crystal, space group, method, elastic tensor component C12 [GPa]
AgIn2AsS2, I-4m2, ML-DFT (r2SCAN), 37
Y2Te3, P21/m, ML-DFT (r2SCAN), 20
Bi1 Nb5 Ni2, "I4/mcm, no. 140", ML-DFT (r2SCAN), 120
As1 Sc1 Se1, "P4/nmm, no. 129", ML-r2SCAN+rVV10, 73